Approximate values from a learned model for materials that may not exist:

We ran ML-r2SCAN+rVV10 on WS2 monolayer/VTe2 and found that its ideal work of separation (unrelaxed) is 0.29 J/m^2.